Machine-learning estimates, not calculations

Q: What does ML-predicted r2SCAN+rVV10 give for an Im-3m Fe(100)/P63/mmc Pt2B(10-10) stack?
A: The work of separation is 4.18 J/m².

Task: estimate the ML-predicted r2SCAN+rVV10 result for a P63/mmc Os(10-11)/P4/mmm MnPt(101) stack.
Answer: work of separation 4.83 J/m²

Task: estimate the ML-predicted r2SCAN+rVV10 result for an I4/mmm WSi2(001)/Pnma BaBr2(101) stack (remark: this method failed a lab check: work of separation).
Answer: work of separation 0.48 J/m²

Task: estimate the ML-predicted r2SCAN+rVV10 result for the Cu(001)–YTaO4(010) interface (remark: this method failed a lab check: a work of adhesion's change between two substrates).
Answer: work of separation 0.87 J/m²

Task: estimate the ML-predicted r2SCAN+rVV10 result for a P21/c LaTaO4(100)/P-4m2 InGaP2(100) [zincblende (110)] stack.
Answer: work of separation 0.94 J/m²

Q: What does ML-predicted r2SCAN+rVV10 give for Fm-3m Al(111) on R-3c InF3(11-20) (remark: this method failed a lab check: work of separation)?
A: The work of separation is 1.46 J/m².

Q: What does ML-predicted r2SCAN+rVV10 give for a Pm-3m VIr3(100)/P63/mmc Ta2GaC(0001) stack?
A: The work of separation is 6.82 J/m².

Task: estimate the ML-predicted r2SCAN+rVV10 result for a R-3m CuGaO2(01-12)/P4/nmm PbClF(001) stack.
Answer: work of separation 0.43 J/m²

Q: What does ML-predicted r2SCAN+rVV10 give for Fm-3m Ni(111) on Im-3m Na(100)?
A: The work of separation is 1.39 J/m².

Q: What does ML-predicted r2SCAN+rVV10 give for a P-3m1 TiTe2(0001)/Pbam Y4C5(110) stack?
A: The work of separation is 1.22 J/m².

Q: What does ML-predicted r2SCAN+rVV10 give for a Pm-3m ScAl3(110)/P42/mnm MnO2(110) stack (remark: this method failed a lab check: work of separation)?
A: The work of separation is 3.16 J/m².

Task: estimate the ML-predicted r2SCAN+rVV10 result for a C2/m Ta2Te3(20-1)/R-3m CsICl2(10-11) stack (remark: this method failed a lab check: work of separation).
Answer: work of separation 0.23 J/m²